Note: every value here is a machine-learned estimate of the named method's result; none was calculated or measured. Some random noise has been added.

For the Sn(100)/TiSi(001) (FeB structure) boundary decorated with O impurities at 4.2e14 cm⁻² (remark: this method has passed no lab check, and failed one on pairs that react), the ML-r2SCAN+rVV10 work of separation (relaxed separated slabs minus the joined interface, per unit area, with the impurity on its preferred side) is 0.9 J/m2.
In this work, the work of separation after relaxation for CuZn(110) in contact with Mg-ended KMgF3(001) (cubic perovskite structure) across an interface containing C at an areal density of 2.1 nm^-2 (remark: this method failed a lab check: a work of adhesion's change between two substrates) at the ML-r2SCAN+rVV10 level is about 0.52 J/m².
With the ML-r2SCAN functional, the relaxed work of adhesion for the Pb(111)/Al-ended Ti2AlC(0001) (211 MAX structure) boundary decorated with Si impurities at 4.1e14 cm⁻² (remark: not checked against measurements) works out to about 0.9 J/m².
For the impurity-modified work of separation of an interface holding Mg at 0.17 monolayer coverage between Nb(110) and YB-ended YB2(11-21) (aluminium diboride structure) (remark: not checked against measurements), ML-r2SCAN yields 2.8 J/m².
Property: work of adhesion (energy per area to part the interface into relaxed surfaces, leaving the impurity where the energy is lower); system: the Sn(100)-on-Al-ended V2AlC(0001) (211 MAX structure) interface carrying 3.5e14 Ti atoms per square centimetre (remark: this method has passed no lab check, and failed one on pairs that react); ML-r2SCAN+rVV10 value: 2.1 J/m².
The short answer is that the ML-r2SCAN work of separation (relaxed, with the impurity staying on whichever surface gives the lower energy) for the interface between Cu(111) and Y2O3(110) (bixbyite structure) containing H at a coverage of 0.14 ML (remark: not checked against measurements) is about 0.9 J/m².
Method: ML-r2SCAN+rVV10; property: relaxed interfacial work of separation; structure: the Au(001)/MnP-type IrSi(011) boundary decorated with 4.3 atoms/nm² of C (remark: this method has passed no lab check, and failed one on pairs that react); value: about 2.1 J/m².
